## ErH2(BH4) [P-1]
ML-r²SCAN+rVV10 results
remark: 4f levels left out
estimated Eg: 2.0 eV

## Cmc21 WP2 (010) on an I23 Bi12GeO20 (110) substrate
ML-r²SCAN+rVV10 with HSE06 band edges results
remark: this method failed a lab check
electron Schottky barrier: 1.3 eV

## Mo3Os deposited on AlGaAs2 (110)
ML-r²SCAN with HSE06 band edges results
remark: this method failed a lab check
electron Schottky barrier: 0.7 eV

## Ca3Sc6Ge2S18 [Cmcm]
ML-r²SCAN+rVV10 results
effective mass of a hole (m*h): 1.6 m0

## Cr3Pd7 [C2/m], (20-1) surface
ML-DFT-r2SCAN results
WF: 4.5 eV

## amorphous SiO2–SrO–CaO (49 mol% SiO2, 39 mol% SrO, 12 mol% CaO)
ML-r²SCAN+rVV10 results
remark: a learned potential made the glass
per-atom formation energy: -3.2 eV atom⁻¹

## I4/mmm HfH2 (112)/I-42d AgAlTe2 (103) junction
ML-r²SCAN+rVV10 results
remark: this method failed a lab check
work of separation W_sep: 1.5 J m-2

## BaB2C14 [Cmmm]
ML-DFT-r2SCAN results
estimated Eg: 0.0 eV